Estimates from a network trained on simulations for materials that may not exist (not calculations)

Within ML-r2SCAN with HSE06 band edges, the AlGaN2(10-10)–ScNi2Ga interface (remark: this method failed a lab check) is found to have a p-type Schottky barrier height of 2.5 eV.
Within ML-r2SCAN with HSE06 band edges, the Si(110)–PtBi interface, with Se segregated at the interface (remark: this method failed a lab check) is found to have a p-type Schottky barrier height of 0.6 eV.
the N-terminated diamond(001)–V2AlC interface was studied in ML-r2SCAN with HSE06 band edges (remark: this method failed a lab check), where its p-type Schottky barrier height equals 2.0 eV.
Within ML-r2SCAN with HSE06 band edges, the Ga2AsSb(110)–Ta2Si interface (remark: this method failed a lab check) is found to have a p-type Schottky barrier height of 0.4 eV.
TiNi on diamond(001) was studied in ML-r2SCAN with HSE06 band edges (remark: this method failed a lab check), where its p-type Schottky barrier height equals 1.4 eV.
Within ML-r2SCAN with HSE06 band edges, ReB2 on AlN(000-1) (remark: this method failed a lab check) is found to have a p-type Schottky barrier height of 3.7 eV.
Hf2Ni on H-terminated diamond(111) was studied in ML-r2SCAN with HSE06 band edges (remark: this method failed a lab check), where its p-type Schottky barrier height equals 0.9 eV.
the ZnO(0001)–PdH interface was studied in ML-r2SCAN with HSE06 band edges (remark: this method failed a lab check), where its p-type Schottky barrier height equals 2.3 eV.